Surrogate-model predictions

{"compound": "tetragonal FePd(001)/rock-salt LiF(100) junction", "method": "ML-r2SCAN+rVV10", "remark": "this method failed a lab check: work of separation", "work of separation [J/m²]": 1.28}
{"compound": "I41/amd Sn(101) on C2/m Al2O3(100)", "method": "ML-r2SCAN+rVV10", "remark": "this method failed a lab check: work of separation", "work of separation [J/m²]": 0.32}
{"compound": "Pnma ZrGe(110) on Cmme Pb2OClF(010)", "method": "ML-r2SCAN+rVV10", "remark": "this method failed a lab check: work of separation", "work of separation [J/m²]": 0.78}
{"compound": "hexagonal Mg(10-11)/α-Al(111) junction", "method": "ML-r2SCAN+rVV10", "work of separation [J/m²]": 1.52}
{"compound": "monoclinic HfS3(001)/antiperovskite K3OI(110) junction", "method": "ML-r2SCAN+rVV10", "work of separation [J/m²]": 0.34}
{"compound": "hexagonal MnAs(10-11)/trigonal CaMg2As2(0001) junction", "method": "ML-r2SCAN+rVV10", "remark": "this method failed a lab check: work of separation", "work of separation [J/m²]": 1.09}
{"compound": "rhombohedral RbNdSe2(0001)/cubic InP(111)B junction", "method": "ML-r2SCAN+rVV10", "work of separation [J/m²]": 0.55}
{"compound": "In(101) on Mo-terminated Mo3Si(110)", "method": "ML-r2SCAN+rVV10", "remark": "this method has passed no lab check, and failed one on pairs that react", "work of separation [J/m²]": 3}